Values estimated by a neural network for known or invented materials:

Q: What does ML-r²SCAN+rVV10, quasi-harmonic to first order give for HgMg₄Te₅ (I4̄)?
A: The direction-averaged linear expansion coefficient αL(300 K) computed with the r2SCAN functional is 5.1 ×10⁻⁶ K⁻¹.

Q: What does ML-DFT (r2SCAN) give for NpZrC2 (R-3m)?
A: The αV/3 at 300 K is 6.3 ×10⁻⁶ K⁻¹.

Q: What does ML-r²SCAN, quasi-harmonic to first order give for Lu₃AlC (Pm3̄m)?
A: The direction-averaged linear expansion coefficient αL(300 K) computed with the r2SCAN functional is 7.4 ×10⁻⁶ K⁻¹.

Task: estimate the ML-r²SCAN, quasi-harmonic to first order result for Al4AsP3 (P-43m).
Answer: direction-averaged linear expansion coefficient αL(300 K) computed with the r2SCAN functional 3.7 ×10⁻⁶ K⁻¹

Task: estimate the ML-r²SCAN, quasi-harmonic to first order result for KGdTi2Cu3O9 (P23).
Answer: direction-averaged linear expansion coefficient αL(300 K) computed with the r2SCAN functional 9.6 ×10⁻⁶ K⁻¹

Task: estimate the ML-DFT (r2SCAN) result for Mg₂Co₂Cu₂Si₉Pt₆ (P3̄m1).
Answer: αV/3 at 300 K 10.2 ×10⁻⁶ K⁻¹

Q: What does ML-r²SCAN, quasi-harmonic to first order give for YMo(InO₃)₂ (R3̄)?
A: The direction-averaged linear expansion coefficient αL(300 K) computed with the r2SCAN functional is 5.3 ×10⁻⁶ K⁻¹.

Task: estimate the ML-DFT (r2SCAN) result for Ti₅Si₃ (I4/mcm).
Answer: αV/3 at 300 K 7.9 ×10⁻⁶ K⁻¹

Task: estimate the ML-r²SCAN, quasi-harmonic to first order result for Ca₂Cu₂SiGeO₈ (P6̄c2).
Answer: direction-averaged linear expansion coefficient αL(300 K) computed with the r2SCAN functional 8.6 ×10⁻⁶ K⁻¹

Task: estimate the ML-r²SCAN, quasi-harmonic to first order result for TcAg₄ (I4/m).
Answer: direction-averaged linear expansion coefficient αL(300 K) computed with the r2SCAN functional 16.8 ×10⁻⁶ K⁻¹

Task: estimate the ML-r²SCAN, quasi-harmonic to first order result for Pt₂CuIn₄ (R3̄m).
Answer: direction-averaged linear expansion coefficient αL(300 K) computed with the r2SCAN functional 13.1 ×10⁻⁶ K⁻¹

Task: estimate the ML-r²SCAN, quasi-harmonic to first order result for ZrB (Pnma).
Answer: direction-averaged linear expansion coefficient αL(300 K) computed with the r2SCAN functional 6.0 ×10⁻⁶ K⁻¹

Task: estimate the ML-r²SCAN, quasi-harmonic to first order result for Hf2ScTaSb2N2 (Pm).
Answer: direction-averaged linear expansion coefficient αL(300 K) computed with the r2SCAN functional 7.7 ×10⁻⁶ K⁻¹

Task: estimate the ML-DFT (r2SCAN) result for Eu₂YbNbO₆ (Amm2).
Answer: αV/3 at 300 K 9.6 ×10⁻⁶ K⁻¹

Task: estimate the ML-r²SCAN, quasi-harmonic to first order result for Ra2SnO4 (I4/mmm).
Answer: direction-averaged linear expansion coefficient αL(300 K) computed with the r2SCAN functional 10.3 ×10⁻⁶ K⁻¹

Task: estimate the ML-r²SCAN, quasi-harmonic to first order result for TiMn13In3 (P-6m2).
Answer: direction-averaged linear expansion coefficient αL(300 K) computed with the r2SCAN functional 16.8 ×10⁻⁶ K⁻¹